Estimates from a network trained on simulations for known or invented materials (not simulated directly)

When RbI(110) (Fm-3m) on top of La2Zr2O7(110) (Fd-3m) is calculated with ML-r2SCAN+rVV10 with HSE06 band edges, the valence band lineup (RbI measured from La2Zr2O7) is 0.70 eV.
When Y3Ta3Sn7CN14 [C2/m] is calculated with ML-r2SCAN+rVV10, the estimated band gap is 0.00 eV.
When a (10-11) slab of Cu3S3Tb [R-3, rhombohedral] is calculated with ML-RPBE, the RPBE ΔE_ads(*H) is 0.93 eV.
When Au4In5Mg4 [I4/m, tetragonal] is calculated with ML-DFT-r2SCAN, the estimated band gap is 0.00 eV.
When a Cu(001)/CaCO3(10−14) stack is calculated with ML-r2SCAN+rVV10 (remark: this method failed a lab check), the work of separation W_sep is 0.63 J/m².
When Ta2AlC on N-terminated diamond(111) is calculated with ML-r2SCAN with HSE06 band edges (remark: this method failed a lab check), the n-type barrier height is 1.18 eV.
We ran ML-r2SCAN+rVV10 on amorphous Zr21.5Nb10.1O68.4 (remark: a learned potential made the glass) and found that its tensile modulus is 120 GPa.
When the a-HfO2/FeAl interface is calculated with ML-DFT-r2SCAN (remark: a learned potential made the glass; this method failed a lab check), the effective work function is 3.55 eV.
We ran ML-DFT-r2SCAN on a (0001) slab of As6K [P6_3/mmc, hexagonal] and found that its vacuum work function is 2.60 eV.
When As4Th3 [I-43d, cubic] is calculated with ML-DFT-r2SCAN, the static dielectric constant ε0 is 36.5.
We ran ML-DFT-r2SCAN on Tc solute in Cu at 900 K and found that its intergranular segregation free energy is -0.29 eV.
We ran ML-DFT-r2SCAN on a (110) slab of O2Si [I4_1/amd, tetragonal] and found that its E_vac − E_VBM is 8.44 eV.
When the (001) surface of Ti3Pt5Ge [P4/nmm] is calculated with ML-DFT-r2SCAN, the surface energy is 1.08 J/m².
We ran ML-r2SCAN with hybrid band edges on a-Ga0.8Al0.2O1.5/4H-SiC (remark: a learned potential made the glass; this method failed a lab check) and found that its conduction band lineup (Ga0.8Al0.2O1.5 measured from 4H-SiC) is -0.76 eV.
We ran ML-DFT-HSE06 on interstitial Al in Sr3Al2As4 [C2/c] (remark: further charges may be stable) and found that its transition level ε(0/-) measured from the VBM is 1.48 eV.
We ran ML-DFT-r2SCAN on Ni2Sn [Fm-3m, cubic] and found that its estimated band gap is 0.00 eV.
We ran ML-r2SCAN with hybrid band edges on a-Ho0.6Zr0.4O1.7/1L WSe2 (remark: a learned potential made the glass; this method failed a lab check; 4f levels left out) and found that its conduction band lineup (Ho0.6Zr0.4O1.7 measured from WSe2) is 2.28 eV.
We ran ML-r2SCAN+rVV10 on amorphous Ti23.1Bi5.7Ta4.7O66.5 (remark: a learned potential made the glass) and found that its volumetric mass density is 5.64 g/cm3.
We ran ML-DFT-r2SCAN on SrCoN3 [C2/m] and found that its high-frequency dielectric constant ε∞ is 6.55.
When amorphous Ca25.5Si20.8O26.9N26.9 is calculated with ML-DFT-r2SCAN (remark: a learned potential made the glass), the dielectric constant κ (static) is 12.2.
When a (11-20) slab of Ga3In2NO6 [R3m, rhombohedral] is calculated with ML-DFT-r2SCAN, the surface energy is 1.40 J/m².
We ran ML-r2SCAN with HSE06's shift on amorphous Ti23.6Zn7.1Ge5O64.3 (remark: a learned potential made the glass; this method failed a lab check) and found that its estimated Tauc gap energy ET is 4.13 eV.
When CaCeCo5LaSi4 [P4/nmm, tetragonal] is calculated with ML-DFT-r2SCAN, the E_form is -0.59 eV/atom.
When a Nb3Pt(100) (Pm-3n)/PtGe(101) (Pnma) junction is calculated with ML-r2SCAN+rVV10 (remark: this method failed a lab check), the work of separation W_sep is 3.97 J/m².